compound & space group & method & permittivity at 633 nm (ε1) \\
\hline
Sr$_2$Zn$_3$ & P$\bar{3}$m1, trigonal & ML-r2SCAN & -10.3 \\
BaYZnAs3 & Pmmn & ML-r2SCAN+rVV10 & 7.4 \\
Zr$_3$RhN & Cmcm, orthorhombic & ML-r2SCAN & -2.5 \\
In$_2$SnTe & R$\bar{3}$m, rhombohedral & ML-r2SCAN+rVV10 & -4.9 \\